Machine-learning estimates for known or invented materials (not first-principles results):

[ML-r2SCAN] Ga4La3Rh2 (#12): rms band velocity at the Fermi level = 3.33 ×10⁵ m/s
[ML-r2SCAN] B3Be3F4NaO9Ra3 (#160): longitudinal piezoelectric g constant maximised over direction = 93 mV m/N
[ML-r2SCAN] Cr3Cu3S4Te8 (#129): second-order elastic constant C66 = 20.5 GPa
[ML-r2SCAN] Ca14Sc2Si16Ni7Pt (Imm2): bulk modulus = 75 GPa